A machine-learned model estimated all of the following values to approximate the stated functional; they are not calculations or measurements. Some random noise has been added.

The value we adopt for the surrogate hybrid DFT (HSE06) neutral-pair binding energy of the antimony-on-Mo substitution next to substitutional arsenic on the Mo site in ML MoTe₂ is 1.0 eV.
Using surrogate hybrid DFT (HSE06), we find that the pair binding energy (> 0 is attractive) for neutral defects for C_i–W_Al in rhombohedral perovskite lanthanum aluminate is 3.40 eV.
Property: binding energy (positive if they attract) (between neutral defects); system: a pair made of a vacant Ti site and an interstitial vanadium atom in anatase (TiO2); surrogate hybrid DFT (HSE06) value: 8.8 eV.
For the binding energy of the complex for neutral pair from neutral constituents (energy released on pairing) of fluorine replacing sulfur neighboring fluorine replacing sulfur in 2H-molybdenum disulphide (No. 194), surrogate hybrid DFT (HSE06) yields 0.6 eV.
System: a carbon–hafnium defect pair (C_i–Hf_i) in 2H-tungsten(IV) selenide (P63/mmc); functional: surrogate hybrid DFT (HSE06); binding energy (positive if they attract) (between neutral defects): 2.1 eV.
Next is a Ta–P defect pair (Ta(i)–P(O)) in GaInO4Zn (P2/m, an ordered alloy), where surrogate hybrid DFT (HSE06) puts the pair binding energy for neutral pair from neutral constituents (positive means attraction) at 3.2 eV.
The table lists the surrogate hybrid DFT (HSE06) E_bind (positive = bound) for neutral pair from neutral constituents for lithium replacing zinc neighboring an oxygen interstitial in cubic ZnS as 1.1 eV.
Our surrogate hybrid DFT (HSE06) estimate of the E_b for neutral defects (positive if bound) for Si on Sc's site next to vanadium on Sc's site in cubic Sc2O3 (Ia-3) is 0.5 eV.
Surrogate hybrid DFT (HSE06) puts the pair binding energy (positive = bound) for neutral pair from neutral constituents for the complex formed by Cl replacing O and the Hf interstitial in zircon (ZrSiO4) at -1.2 eV.
